Calculated results with some random noise added

Within approximate r²SCAN, V_O-mediated F_O diffusion in α-quartz SiO2 (1+ charge state) (remark: r2SCAN's barrier changed by +0.31 eV from the smaller supercell to the larger, so it may not be converged in the cell's size; The r2SCAN search in 72 sites also met a path whose top is at only about 4.1 eV; At the highest saddle the closed shell isn't the lowest electronic state) is found to have a migration barrier (in all three dimensions) of 4.7 eV.
Within approximate r²SCAN, V_Si-mediated Sn_Si diffusion in 4H-SiC (neutral charge state, unpaired electrons: 2) is found to have a migration barrier (within the (0 0 1) plane) of 5.74 eV.
Within approximate HSE, N_O in anatase TiO2 (remark: the host may rearrange around N_O(+7); N_O(+7) may not be converged) is found to have a transition level above valence band (+7/+5) of 1.59 eV.
Within approximate HSE, the S_N-Li_Ga complex in GaN is found to have a binding energy (positive if they attract) (Fermi level at the conduction band's bottom) of 1.68 eV.